(001) tetragonal KNaLaNbO5 surface (P4/nmm); ML-r2SCAN; VBM depth below vacuum: 4.45 eV
(110) beta-silver gallium oxide surface; ML-r2SCAN; VBM depth below vacuum: 5.85 eV
(011) orthorhombic Hf3Ti6P3PdO27 surface (P212121); ML-r2SCAN; VBM depth below vacuum: 7.05 eV
(010) monoclinic gadolinium pyrosilicate surface (P21/c); ML-r2SCAN; VBM depth below vacuum: 6.73 eV
(-111) triclinic Cu9Be4AuSi4B2S20 surface (P1); ML-r2SCAN; VBM depth below vacuum: 5.32 eV
(010) orthorhombic La2SeO6 surface (P212121); ML-r2SCAN; VBM depth below vacuum: 6.19 eV
(2-12) triclinic Na2ZnSiSe3S surface (P1); ML-r²SCAN+rVV10; VBM depth below vacuum: 5.43 eV
(100) monoclinic TlAcGeS4 surface (P21/m); ML-r²SCAN+rVV10; VBM depth below vacuum: 5.68 eV
(20-1) monoclinic Sc2O2Te surface (C2/c); ML-r²SCAN+rVV10; VBM depth below vacuum: 5.00 eV
(001) monoclinic Sc2MgS4 surface (C2/m); ML-r2SCAN; VBM depth below vacuum: 6.34 eV
(100) cubic indium fluoride surface (Pm-3m); ML-r²SCAN+rVV10; VBM depth below vacuum: 9.89 eV
(111) cubic CoAsTe surface (P213); ML-r²SCAN+rVV10; VBM depth below vacuum: 5.09 eV